# ML estimates for real and hypothetical materials

rhombohedral CoMnSe4 (R3m) | ML-r2SCAN meta-GGA | resistivity ρ at 300 K: 82 micro-ohm cm
monoclinic Li2Pd5Zn5 (C2/m) | ML-r2SCAN meta-GGA | resistivity ρ at 300 K: 6 micro-ohm cm
BaTe3Si (P4mm) | ML-r2SCAN meta-GGA | resistivity ρ at 300 K: 54 micro-ohm cm
monoclinic Ca4Cu4Si3 (C2/c) | ML-DFT (PBEsol) | resistivity ρ at 300 K: 53 micro-ohm cm
trigonal Ca3In5B12Ir3C3 (P3m1) | ML-r2SCAN meta-GGA | resistivity ρ at 300 K: 28 micro-ohm cm
BaC6F (P-6m2) | ML-r2SCAN meta-GGA | resistivity ρ at 300 K: 8 micro-ohm cm
tetragonal Sr4Cd2N (I4_1/amd) | ML-r2SCAN meta-GGA | resistivity ρ at 300 K: 68 micro-ohm cm
cubic Co7Rh (Im-3m) | ML-DFT (PBEsol) | resistivity ρ at 300 K: 4.0 micro-ohm cm
monoclinic Sr5Ga4Ru6Pt5 (P2_1) | ML-r2SCAN meta-GGA | resistivity ρ at 300 K: 118 micro-ohm cm
orthorhombic ZrTi2SnC (Cmcm) | ML-r2SCAN meta-GGA | resistivity ρ at 300 K: 31 micro-ohm cm
orthorhombic Nb7Mo5W2 (Cmmm) | ML-r2SCAN meta-GGA | resistivity ρ at 300 K: 6 micro-ohm cm
Sc5Pu4P (I4/mmm) | ML-r2SCAN meta-GGA | resistivity ρ at 300 K: 157 micro-ohm cm
rhombohedral AlHf6N4 (R-3m) | ML-r2SCAN meta-GGA | resistivity ρ at 300 K: 55 micro-ohm cm
trigonal VMo2 (P-3m1) | ML-DFT (PBEsol) | resistivity ρ at 300 K: 6 micro-ohm cm
cubic SrCaSn3Sb3 (Pm-3m) | ML-PBEsol + SOC | resistivity ρ at 300 K: 50 micro-ohm cm
hexagonal YAgGe (P-62m) | ML-DFT (PBEsol) | resistivity ρ at 300 K: 55 micro-ohm cm